Machine-learning estimates, not calculations

## Li2S(111) covered by InS(010)
surrogate r2SCAN+rVV10 results
W_sep: 0.4 J m-2

## Ta3AlC2(0001) covered by NdCd(100)
surrogate r2SCAN+rVV10 results
W_sep: 3.18 J m-2

## Ru(10-11) covered by HfB2(10-11)
surrogate r2SCAN+rVV10 results
W_sep: 4.89 J m-2

## Pb(111) in contact with Zr-terminated SrZrO3(101)
surrogate r2SCAN+rVV10 results
remark: this method failed a lab check: a work of adhesion's change between two substrates
W_sep: 0.6 J m-2

## LaB6(111) covered by Pt2B(10-10)
surrogate r2SCAN+rVV10 results
W_sep: 2.53 J m-2

## hexagonal Si3N4(11-20) covered by NdSb(100)
surrogate r2SCAN+rVV10 results
remark: this method failed a lab check: work of separation
W_sep: 1.82 J m-2

## K(110) in contact with Sb2O3(100)
surrogate r2SCAN+rVV10 results
remark: this method failed a lab check: a work of adhesion's change between two substrates
W_sep: 0.51 J m-2

## hexagonal NbN(10-11) covered by NbO(100)
surrogate r2SCAN+rVV10 results
W_sep: 3.82 J m-2

## Ni3B(010) covered by cubic La(110)
surrogate r2SCAN+rVV10 results
W_sep: 3.7 J m-2

## Fm-3m Ir(110) on Fm-3m Na2Se(110)
surrogate r2SCAN+rVV10 results
remark: this method failed a lab check: work of separation
W_sep: 1.6 J m-2

## Imm2 Cu2GeTe3(010) on P42/nmc HgI2(001)
surrogate r2SCAN+rVV10 results
remark: this method failed a lab check: work of separation
W_sep: 0.25 J m-2

## P21/c Pd7Se2(001) on R-3m LiPb(10-11)
surrogate r2SCAN+rVV10 results
W_sep: 2.21 J m-2